Task: estimate the ML-r2SCAN+rVV10 result for InIrTe3 (R-3m).
Answer: plasma frequency 1.70 eV

Task: estimate the ML-r2SCAN+rVV10 with HSE06 band edges result for Pnma SnS(100) on C2/m MnPS3(001).
Answer: E_v(SnS) - E_v(MnPS3) 2.04 eV

Q: What does ML-r2SCAN give for Va_Y^{0} in Y2CoOs3B4 (P42/nnm) (Y-rich)?
A: The formation energy is 4.88 eV.

Q: What does ML-r2SCAN+rVV10 with HSE06 band edges give for Pmn21 Cu2CdSiS4(010) on Pa-3 MgSe2(100)?
A: The E_v(Cu2CdSiS4) - E_v(MgSe2) is -0.01 eV.